Machine-learned estimates follow: all values approximate what the named method would give, and none is a calculation or measurement. Some random noise has been added.

This section concerns one Y atom in place of a host Si atom with Cl at an interstitial site as its nearest neighbour in Si (Fd-3m), whose pair dissociation energy (energy needed to split the neutral pair into isolated neutral defects) in ML-HSE06 is 2.7 eV.
Q: What is the ML-r2SCAN energy of segregation (dopant at the optimal interface site minus dopant in the semiconductor) for an interstitial B atom at the HfSi2/Ge(001) interface (remark: an idealized interface)? A: -4.2 eV.
At the ML-HSE06 level, the defect-pair binding energy (all species neutral, positive for attraction) for the first-neighbour pair formed by a single Cu atom replacing Si and substitutional Co in Si (Fd-3m) is about 0.4 eV.
In the case of Sr(111) in contact with N-ended ε-Fe2N-type Ta2N(-12-11) across an interface containing S impurities at 1.2e15 cm⁻² (remark: this method has passed no lab check, and failed one on pairs that react), the relaxed film-substrate work of separation from ML-r2SCAN+rVV10 is 1.3 J/m2.
What does ML-HSE06 give for the pair binding strength (energy by which the neutral pair lies below its separate neutral constituents) of the N_i defect in the first coordination shell of a single Nb atom replacing Si in 3C-SiC? about 2.8 eV.
The ML-HSE06 result for the interstitial-to-cluster binding energy of Ni at an interstitial site held at a vacancy decorated with three Be on adjacent substitutional sites in silicon (remark: all defects neutral) is 1.57 eV.
For substitutional In on the Si site at the boundary between Si(111) and a film of Zr2Si (remark: an idealized interface), the ML-r2SCAN segregation energy (final minus initial energy as the dopant leaves the semiconductor interior for the best interface site) is -1.5 eV.
The entry for rock salt-type ZrN(110) coated with Sn(100), with Si at a coverage of 0.85 ML at the boundary (remark: this method has passed no lab check, and failed one on pairs that react) records the ML-r2SCAN+rVV10 relaxed adhesion energy (work per area to split the interface, minimized over which surface keeps the impurity) as 1.3 J/m2.
In the case of one Sb atom in place of a host Si atom at the interface between Rh2Si and Si(111) (remark: an idealized interface), the segregation energy (negative when the best interface site is more stable than a site inside the semiconductor) from ML-r2SCAN is -1.00 eV.
Our ML-r2SCAN estimate of the segregation energy (dopant energy at the best interface site minus that inside the semiconductor) for an extra N atom between lattice sites at the interface of SiGe(001) with an overlayer of Lu (remark: an idealized interface) is about -3.57 eV.
The ML-HSE06 number for the pair stabilization energy (energy saved by combining two neutral defects into a neutral complex) of the first-neighbour pair formed by Fe on the W sublattice and a single Pt adatom in monolayer WSe2 is 2.70 eV.
The ML-r2SCAN prediction for the relaxed work of separation (impurity left on the energetically preferred surface) of the Os(0001)/monoclinic tungsten trioxide-type WO3(001) interface after the addition of 1.4e15 N atoms per square centimetre (remark: not checked against measurements) is about 0.2 J/m2.
For an interface between YSi and Ge(110) containing a single Be atom replacing Ge (remark: an idealized interface), the interface segregation energy (lowest-energy interface site minus semiconductor bulk site) expected from ML-r2SCAN is -0.9 eV.
ML-HSE06 puts the neutral-pair binding energy for a single Co atom replacing Si immediately neighbouring an extra B atom between lattice sites in Si at 2.6 eV.
Next is an interstitial Al atom placed at the Mo-on-Si(111) interface (remark: an idealized interface), where ML-r2SCAN puts the segregation energy at -2.6 eV.
The ML-r2SCAN+rVV10 number for the work of separation (relaxed separated slabs minus the joined interface, per unit area, with the impurity on its preferred side) of Al(001) bonded to Mg-ended cubic perovskite-type KMgF3(001) with P at a coverage of 1 ML in between (remark: this method failed a lab check: a work of adhesion's change between two substrates) is 0.7 J/m2.
